Surrogate-model predictions for materials that may not exist.

formula	theory	remark	effective work function [eV]
Tc₃Co gate on HfSiO₄	ML-DFT-r2SCAN	a learned potential made the glass; this method failed a lab check	4.39